# Machine-learning estimates for materials that may not exist (not calculations)

At the ML model of a dielectric-dependent hybrid + SOC level, the SrSnO3/KTa0.5Sb0.5O3 interface on a (001) SrHfO3 substrate (remark: this method failed a lab check) shows a CBO (KTa0.5Sb0.5O3 relative to SrSnO3) of 0.6 eV. According to an ML model of a dielectric-dependent hybrid + SOC, the NaSbO3/LaAlO3 interface on a (001) Ba0.5Ca0.5Hf0.5Ti0.5O3 substrate (remark: this method failed a lab check) has a CBO (LaAlO3 relative to NaSbO3) of 3.0 eV. According to an ML model of a dielectric-dependent hybrid + SOC, the SrTiO3/NaNbO3 interface on a (001) LaScO3 substrate (remark: this method failed a lab check) has a CBO (NaNbO3 relative to SrTiO3) of -0.4 eV. At the ML model of a dielectric-dependent hybrid + SOC level, the SrSnO3/Ba0.5Ca0.5Sn0.75Ti0.25O3 interface on a (001) KTa0.5Nb0.5O3 substrate (remark: this method failed a lab check) shows a CBO (Ba0.5Ca0.5Sn0.75Ti0.25O3 relative to SrSnO3) of 0.8 eV. At the ML model of a dielectric-dependent hybrid + SOC level, SrHfO3/LaScO3 on LaLuO3(001) (remark: this method failed a lab check) shows a CBO (LaScO3 relative to SrHfO3) of 0.2 eV. According to an ML model of a dielectric-dependent hybrid + SOC, the β-AlGaO3/β-(In0.125Ga0.875)2O3 interface on a (010) β-Al1.25In0.25Ga0.5O3 substrate (remark: this method failed a lab check) has a CBO (β-In0.25Ga1.75O3 relative to β-AlGaO3) of -1.4 eV. According to an ML model of a dielectric-dependent hybrid + SOC, the SrSnO3/KTaO3 interface on a (001) K0.5Na0.5Ta0.75Nb0.25O3 substrate (remark: this method failed a lab check) has a CBO (KTaO3 relative to SrSnO3) of -0.4 eV. According to an ML model of a dielectric-dependent hybrid + SOC, the SrHf0.5Sn0.5O3/NaSbO3 interface on a (001) CaTiO3 substrate (remark: this method failed a lab check) has a CBO (NaSbO3 relative to SrHf0.5Sn0.5O3) of -3.5 eV.